{"compound": "Bi12Sb4Se3S21 (0001) surface", "space_group": "R-3m", "system": "from the bulk band edges", "method": "ML-HSE06", "ionization energy [eV]": 6.3}
{"compound": "barium selenate (221) surface", "space_group": "Cc", "system": "from the bulk band edges", "method": "ML-HSE06", "ionization energy [eV]": 8.6}
{"compound": "K3Er(SO4)3", "space_group": "Pc", "system": "(100) surface, from the bulk band edges", "method": "ML-r2SCAN", "remark": "4f levels left out", "ionization energy [eV]": 6.4}
{"compound": "Ba2CePaS6 (100) surface", "space_group": "P21/c", "system": "from the bulk band edges", "method": "ML-HSE06", "ionization energy [eV]": 5.3}